Machine-learning estimates for possibly hypothetical materials (not calculations):

[ML-r²SCAN] glassy In₂₅Zn₉.₅W₃.₆Ga₁.₆O₆₀.₂ (remark: a learned potential made the glass): low-frequency dielectric constant = 16.6
[ML-r²SCAN] glassy Hf₂₃.₇La₆.₂Si₄.₅O₆₅.₆ (remark: a learned potential made the glass): low-frequency dielectric constant = 17.8
[ML-r²SCAN] glassy germanium-tellurium-selenium (29 at.% Ge, 25 at.% Te and 46 at.% Se) (remark: a learned potential made the glass): low-frequency dielectric constant = 12.1
[ML-r²SCAN] glassy Si₀.₃₂₃C₀.₆₇₇:H (7 at.% H, ρ = 2.841 g/cm³) (remark: a learned potential made the glass): low-frequency dielectric constant = 14.4
[ML-r²SCAN] amorphous Ni58Mg20P14La8 oxide (remark: a learned potential made the glass): low-frequency dielectric constant = 11.5
[ML-r²SCAN] amorphous La51Al49 oxide (remark: a learned potential made the glass): low-frequency dielectric constant = 17.3
[ML-r²SCAN] glassy Si₂₃.₉Al₆.₃Y₄.₉O₆₄.₈ (remark: a learned potential made the glass): low-frequency dielectric constant = 5.97
[ML-r²SCAN] glassy SiN₁.₈₅₇ (ρ = 2.895 g/cm³) (remark: a learned potential made the glass): low-frequency dielectric constant = 8.0